Surrogate-model predictions

[ML-predicted r2SCAN+rVV10] ScPt3 (100)/Pd (111) junction: interfacial work of separation = 4.24 J m⁻²
[ML-predicted r2SCAN+rVV10] In (101)/MgWO4 (−111) interface (remark: this method failed a lab check: a work of adhesion's change between two substrates): interfacial work of separation = 0.38 J m⁻²
[ML-predicted r2SCAN+rVV10] ZrTe3 (10-1)/Mo2N (101) junction: interfacial work of separation = 2.56 J m⁻²
[ML-predicted r2SCAN+rVV10] Co2MnSn (110)/tetragonal GeO2 (110) junction (remark: this method failed a lab check: work of separation): interfacial work of separation = 1.57 J m⁻²
[ML-predicted r2SCAN+rVV10] P63/mmc Ti2GaC(0001) on I41md TaAs(101): interfacial work of separation = 3.98 J m⁻²
[ML-predicted r2SCAN+rVV10] P-3m1 TiTe2(0001) on I41/amd YSi2(001): interfacial work of separation = 0.45 J m⁻²
[ML-predicted r2SCAN+rVV10] TbMg (100)/BaSiN2 (010) junction (remark: this method failed a lab check: work of separation): interfacial work of separation = 1.12 J m⁻²
[ML-predicted r2SCAN+rVV10] I4/m Nb5Te4(110) on I4/mmm NbPd3(101): interfacial work of separation = 2.36 J m⁻²
[ML-predicted r2SCAN+rVV10] LiZn (100)/YNi2 (111) junction: interfacial work of separation = 2.24 J m⁻²
[ML-predicted r2SCAN+rVV10] In (110)/Ag2GeS3 (110) junction (remark: this method failed a lab check: work of separation): interfacial work of separation = 0.9 J m⁻²
[ML-predicted r2SCAN+rVV10] Pd2B (010)/InBr (010) junction (remark: this method failed a lab check: work of separation): interfacial work of separation = 1.09 J m⁻²
[ML-predicted r2SCAN+rVV10] Zr5Ge3 (0001)/Ag2BaSnSe4 (010) junction (remark: this method failed a lab check: work of separation): interfacial work of separation = 2.25 J m⁻²
[ML-predicted r2SCAN+rVV10] Pm-3m TiTc(100) on Pa-3 PdAs2(110): interfacial work of separation = 3.48 J m⁻²
[ML-predicted r2SCAN+rVV10] W2C (101)/Rh (111) junction: interfacial work of separation = 4.91 J m⁻²
[ML-predicted r2SCAN+rVV10] SrGa4 (101)/zinc-blende BN (110) junction (remark: this method failed a lab check: work of separation): interfacial work of separation = 0.96 J m⁻²
[ML-predicted r2SCAN+rVV10] TiAl (110)/NdHg (100) junction: interfacial work of separation = 2.34 J m⁻²